The numbers that follow are not calculations or measurements: all are machine-learned estimates of what the specified method would give. Some random noise has been added.

With exchange and correlation described by surrogate HSE06, the pairing energy (isolated neutral defects minus neutral pair, positive if bound) for an extra Sc atom between lattice sites adjacent to Zr at a site normally held by B in zinc-blende BAs is 2.0 eV.
Going by surrogate HSE06, the binding energy (separated minus paired, all defects neutral) for Ti substituting for Mo directly beside one Na atom adsorbed on the sheet in monolayer MoS2 should be about 1.8 eV.
Entry for the Fe interstitial and an interstitial W atom side by side in cubic BN: surrogate HSE06 neutral-pair binding energy = about 2.29 eV.
We consider a single H interstitial directly beside the As-on-Be substitution in wurtzite BeO, for which the surrogate HSE06 complex binding energy (sum of the two neutral formation energies minus that of the neutral pair) is about 1.6 eV.
